Estimated by a model fitted to DFT

At the ML-predicted HSE06 level, Sc on Hf's site next to interstitial Mn in HfZrO4 (space group Pc) (an ordered alloy) (remark: shallow levels aren't counted) shows a ε(+2/+1) referenced to the valence band edge of 2.36 eV.
At the surrogate HSE06 level, substitutional Zn on the Si site with a vacancy on the N sublattice as its nearest neighbour in β-Si3N4 (remark: shallow levels aren't counted) shows a position of the -1/-2 level above the VBM of 4.47 eV.
At the ML-HSE06 level, the nearest-neighbour pair of the Si monovacancy and Zn substituting for Si in 4H-SiC (remark: shallow levels aren't counted) shows a transition level for -3/-4 relative to the VBM of 3.08 eV.
At the ML-estimated HSE06 level, Al on Si's site next to Ti on Zr's site in ZrSiO4 (space group I41/amd) (remark: shallow levels aren't counted) shows a E(+1/0) − E_VBM of 0.26 eV.